# Surrogate-model predictions for possibly hypothetical materials (not simulated directly)

crystal, space group, system, functional, remark, result
Li3PaTi2P6H3O24, P-1, Ag on P's site, ML-r2SCAN with HSE06 band edges, further charges may be stable, (+/0) charge transition level above the VBM 0.59 eV
Ag2B2Se3S, C2, (70-1) surface, ML-r2SCAN+rVV10, -, surface energy σ 0.44 J/m²
PrAgO2, R-3m, O vacancy, ML-HSE06, further charges may be stable; 4f levels left out, (0/-) charge transition level above the VBM 3.43 eV
Fm-3m Fe3Si(111) on Fd-3m Ge(110), -, -, ML-r2SCAN+rVV10, this method failed a lab check, work of interfacial separation 3.28 J/m²
DyH2(111) (Fm-3m) deposited on ScNiSb(110) (F-43m), -, -, ML-r2SCAN+rVV10 with HSE06 band edges, this method failed a lab check; 4f levels left out, barrier height Φ_Bn 0.22 eV
Ba3NiIr2O9, "P63/mmc, no. 194", "Ir–Ba antisite pair, charge: 0", ML-r2SCAN+U, -, site-exchange energy for two neighboring atoms 5.58 eV
C6H20N2O8P2, "P-3m1, no. 164", -, ML-r2SCAN+rVV10, -, bulk elastic modulus 17.3 GPa
Ba2ZnSb2(010) (Ibam)/HgS(11-20) (P63mc) heterointerface, -, -, ML-r2SCAN+rVV10 with HSE06 band edges, -, valence-band edge of the film above that of the substrate 0.83 eV